- Ba2AlBiBPO8 in P3m1, Ba and Bi on each other's sites, charge: 0: ML-r2SCAN formation energy of a close antisite pair 1.31 eV
- tetragonal Ca2Pt7ZnP3 in I-4m2, P and Pt on each other's sites, charge: 0: ML-r2SCAN formation energy of a close antisite pair 2.04 eV
- orthorhombic Cs3LiSn4 in Cmcm, Sn and Li on each other's sites, charge: 0: ML-r²SCAN+rVV10 formation energy of a close antisite pair 1.21 eV
- tetragonal Ba2Ni6As5 in I4/mmm, Ba and Ni on each other's sites, charge: 0: ML-r2SCAN formation energy of a close antisite pair 4.44 eV
- monoclinic GaAl7N8 in Cm, Al and Ga on each other's sites, charge: 0: ML-r2SCAN formation energy of a close antisite pair -0.18 eV
- Hf3Cr3SnC4 in P3m1, Sn and Hf on each other's sites, charge: 0: ML-r2SCAN formation energy of a close antisite pair 3.30 eV
- RhPtGe2 in Pmc21, Rh and Ge on each other's sites, charge: 0: ML-r2SCAN formation energy of a close antisite pair 2.30 eV
- ZnTiF6 in P-31c, Ti and Zn on each other's sites, charge: 0: ML-r2SCAN formation energy of a close antisite pair 1.72 eV
- tetragonal La4AgIn3 in P4/mmm, Ag and La on each other's sites, charge: 0: ML-r2SCAN formation energy of a close antisite pair 1.18 eV
- hexagonal AuSi2 in P63/mmc, Si and Au on each other's sites, charge: 0: ML-r2SCAN formation energy of a close antisite pair 1.09 eV
- cubic Pd3Ga4 in Ia-3d, Ga and Pd on each other's sites, charge: 0: ML-r2SCAN formation energy of a close antisite pair 1.47 eV
- cubic Pr3Ag3Bi4 in I-43d, Ag and Bi on each other's sites, charge: 0: ML-r²SCAN+rVV10 formation energy of a close antisite pair 2.89 eV
- rhombohedral SrCa4O5 in R-3m, Ca and Sr on each other's sites, charge: 0: ML-r2SCAN formation energy of a close antisite pair 0.05 eV
- CdSb2Se4 in C2/m, Se and Cd on each other's sites, charge: 0: ML-r²SCAN+rVV10 formation energy of a close antisite pair 2.16 eV
- tetragonal Sr2RuAu in P4/mmm, Au and Ru on each other's sites, charge: 0: ML-r2SCAN formation energy of a close antisite pair 0.34 eV
- monoclinic BiIn3Se6 in P21/m, Bi and In on each other's sites, charge: 0: ML-r²SCAN+rVV10 formation energy of a close antisite pair 0.39 eV
- trigonal rubidium tellurite in P-3, Te and Rb on each other's sites, charge: 0: ML-r²SCAN+U formation energy of a close antisite pair 3.24 eV
- PtGa2 in Pnnm, Ga and Pt on each other's sites, charge: 0: ML-r2SCAN formation energy of a close antisite pair 1.83 eV
- tetragonal ZrFe10Si21B10 in I4mm, B and Si on each other's sites, charge: 0: ML-r2SCAN formation energy of a close antisite pair 1.22 eV
- Ta9NbO25 in I-4, Ta and Nb on each other's sites, charge: 0: ML-r2SCAN formation energy of a close antisite pair 0.03 eV
- rhombohedral YZnPO in R-3m, Y and Zn on each other's sites, charge: 0: ML-r2SCAN formation energy of a close antisite pair 4.52 eV
- C20H20Br6O4PS12 in P-1, Br and O on each other's sites, charge: 0: ML-r²SCAN+rVV10 formation energy of a close antisite pair 2.71 eV
- monoclinic SnSeS in P21/c, S and Se on each other's sites, charge: 0: ML-r²SCAN+rVV10 formation energy of a close antisite pair 0.02 eV
- Hf2Ru5B4 in Pnma, B and Ru on each other's sites, charge: 0: ML-r2SCAN formation energy of a close antisite pair 3.58 eV